SnO monolayer supported on Sc(0001) by ML-r2SCAN+rVV10 -> unrelaxed work of separation 1.45 J/m²
Bi2Se3 monolayer supported on RhTe2 by ML-r2SCAN+rVV10 -> unrelaxed work of separation 0.30 J/m²
GeSe monolayer supported on Rh(111) by ML-r2SCAN+rVV10 -> unrelaxed work of separation 2.42 J/m²
monolayer ZrSe3 on Sc(0001) by ML-r2SCAN+rVV10 -> unrelaxed work of separation 5.03 J/m²
ZrS2 monolayer supported on ZrSiTe by ML-r2SCAN+rVV10 -> unrelaxed work of separation 0.26 J/m²
antimonene monolayer supported on Pt(110) by ML-r2SCAN+rVV10 -> unrelaxed work of separation 3.27 J/m²
WS2 monolayer supported on Ir(100) by ML-r2SCAN+rVV10 -> unrelaxed work of separation 1.66 J/m²
monolayer MoSSe (Se side down) on VS2 by ML-r2SCAN+rVV10 -> unrelaxed work of separation 0.35 J/m²